- K2Sr(SO4)2 (R-3m): ML-r2SCAN estimated band gap 6.8 eV
- strontium calcium silicide SrCaSi (F-43m), point defect V_Sr, defect formation energy minimized over growth conditions: ML-r2SCAN with HSE06 band edges (remark: further charges may be stable) formation energy with Fermi level in mid gap 2.4 eV